Machine-learning estimates, not calculations

Calculations on oxygen-vacancy-assisted migration of oxygen-site phosphorus in wurtzite beryllium monoxide (P63mc) (singly positive) with ML-predicted r2SCAN yield a migration barrier of 2.97 eV.
With surrogate HSE06, we obtain for the vacancy–nitrogen complex (v_Ge–N_i) in zincblende SiGe (an ordered alloy) (remark: shallow levels aren't counted) a (+/0) level's depth below the conduction band minimum of 0.99 eV.
With ML-r2SCAN, we obtain for interstitial cobalt diffusion in anatase titanium(IV) oxide (I41/amd) (doubly positive) a migration barrier of 0.78 eV.
Calculations on scandium-vacancy-assisted migration of scandium-site strontium in bixbyite scandium sesquioxide (Ia-3) (net charge -4) with estimated r2SCAN yield a migration barrier of 2.65 eV.